Output of a DFT surrogate for known or invented materials (not simulated directly):

compound	symmetry	case	functional	result
La2MgNi9	P2/m	-	ML-r2SCAN	reflectivity for light of wavelength 633 nm 62.4 %
ScGaAg$_{2}$As$_{2}$Se$_{6}$	P2$_{1}$	calculated at 300 K	ML-r²SCAN+rVV10	coherence contribution to lattice thermal conductivity in percent 35.3
RhPtTaSe$_{6}$	P4$_{2}$nm	-	ML-r²SCAN+U	c-axis electron effective mass 0.83 m₀
HfFe$_{2}$TcSbAs$_{4}$	F$\bar{4}$3m	-	ML-r²SCAN+rVV10 and r²SCAN	max. longitudinal piezo coefficient d 2.1 pC/N